# Surrogate-model predictions for possibly hypothetical materials (not calculations)

| compound | symmetry | theory | result |
|---|---|---|---|
| Fe14CoCu | C2 | ML-r²SCAN | net spin moment 2.34 μB per atom |
| SrGeO2S | Cmcm | ML-r2SCAN shifted to the HSE06 gap | E_onset (direct absorption, α = 10/μm) 5.4 eV |